{"compound": "Bi₂PdCa", "space_group": "P4/nmm", "system": "(001)-oriented surface", "method": "ML-r²SCAN", "r²SCAN adsorption energy of S [eV]": -1.21}
{"compound": "SrS₃", "space_group": "P-42₁m", "system": "As_S center", "method": "ML-HSE", "remark": "further charges may be stable", "charge-state transition level (0/-) referenced to the VBM [eV]": 1.23}
{"compound": "Os(0001)/C(0001) (graphite structure) stack", "method": "ML-r2SCAN+rVV10", "remark": "this method failed a lab check", "ideal work of separation [J/m^2]": 0.62}
{"compound": "Fe₂Ba₄O₇", "space_group": "P-1", "system": "(101)-oriented surface, from the bulk band edges", "method": "ML-r²SCAN", "IP [eV]": 3.67}
{"compound": "Y8Al32Pt3Rh3", "space_group": "R-3m", "method": "ML-r²SCAN", "bare plasma frequency ωpl [eV]": 2.63}
{"compound": "Ga₂BaCl₈", "space_group": "P2/c", "method": "ML-HSE", "predicted electronic band gap [eV]": 5.94}
{"compound": "57.3SnO₂–38.5SiO₂–4.2In₂O₃ glass (mol%)", "method": "ML-r2SCAN+rVV10", "remark": "a learned potential made the glass", "density (d) [g/cm³]": 4.91}
{"compound": "Bi₂AcRb₃Se₆", "space_group": "C2/m", "method": "ML-HSE06 with spin-orbit coupling where it matters, over all directions", "me* [m_0]": 0.42}
{"compound": "RbSbTeSe", "space_group": "R3m", "method": "ML-r2SCAN+rVV10", "hole mass [m_0]": 0.99}
{"compound": "29.7Ta₂O₅–26.6La₂O₃–29.7SiO₂–14.1ZrO₂ glass (mol%)", "method": "ML-r²SCAN", "remark": "a learned potential made the glass", "static relative permittivity": 17.6}
{"compound": "β-Al1.25In0.25Ga0.5O3/β-Al1.5In0.5O3 on β-Ga2O3(010)", "method": "an ML model of a dielectric-dependent hybrid with spin–orbit coupling", "remark": "this method failed a lab check", "conduction band step from the first layer to the second layer [eV]": 0.06}
{"compound": "YMn₂Si₂", "space_group": "P4/mbm", "system": "(201)-oriented surface", "method": "ML-RPBE", "RPBE adsorption energy of O [eV]": -1.60}
{"compound": "WSnZnBaO₆", "space_group": "R3m", "system": "Oᵢ center, in the growth environment that most promotes this defect", "method": "ML-r2SCAN with HSE06 band edges", "remark": "further charges may be stable", "defect formation energy at mid-gap [eV]": 1.92}
{"compound": "CaZn4S5", "space_group": "P213", "method": "ML-rev-vdW-DF2", "formation energy per atom [eV/atom]": -1.04}
{"compound": "NbPd₃(112) grown on CuGaSe₂(110), lattice match 2", "method": "ML-r2SCAN+rVV10", "remark": "this method failed a lab check", "ideal work of separation [J/m^2]": 1.88}
{"compound": "ZnTe2Se5", "space_group": "Cmc21", "system": "(100) surface", "method": "ML-r2SCAN+rVV10", "IP [eV]": 5.44}
{"compound": "amorphous Zr69Ba21Ti10 oxide", "method": "ML-r2SCAN+rVV10", "remark": "a learned potential made the glass", "formation energy [eV/atom]": -3.58}
{"compound": "GaSi₂Ag₃Mo₁₀Au₅", "space_group": "P4/mmm", "method": "ML-r²SCAN", "electron-phonon resistivity at 300 K [uOhm cm]": 28.8}
{"compound": "Y₂₅N₆₂H₁₃ glass (ρ = 2.310 g/cm³)", "method": "ML-r²SCAN", "remark": "a learned potential made the glass", "static relative permittivity": 15.5}
{"compound": "B-doped Al at 900 K", "method": "ML-r²SCAN", "intergranular segregation free energy [eV]": -0.75}
{"compound": "Mn₄Zr₄DySi₃B₇", "space_group": "Pmm2", "method": "ML-r²SCAN", "compression modulus [GPa]": 166}
{"compound": "BiPtTe", "space_group": "P213", "method": "ML-r²SCAN", "electron-phonon resistivity at 300 K [uOhm cm]": 34.2}
{"compound": "Fe₂ZnMgO₄", "space_group": "P2", "method": "ML-r2SCAN+U", "predicted electronic band gap [eV]": 1.33}
{"compound": "HgK₂GeS₄", "space_group": "I-42m", "system": "Va_Hg center", "method": "ML-r2SCAN with HSE06 band edges", "remark": "further charges may be stable", "charge-state transition level (0/-) referenced to the VBM [eV]": 1.01}